Machine-learning estimates, not calculations

formula	functional	remark	interfacial work of separation [J/m²]
Fm-3m Cu(111) grown on R-3m RbLaSe2(0001)	ML-predicted r2SCAN+rVV10	this method failed a lab check: work of separation	0.35
Pnma Cr3C2(100) grown on C2/m Sr2Ru3O10(10-1)	ML-predicted r2SCAN+rVV10	-	5.05
S-terminated Ti2SC(0001)–CuZn(110) interface	ML-predicted r2SCAN+rVV10	this method has passed no lab check, and failed one on pairs that react	1.4
Cmcm YSi(010) on Pm-3m HoRh(100)	ML-predicted r2SCAN+rVV10	-	3.2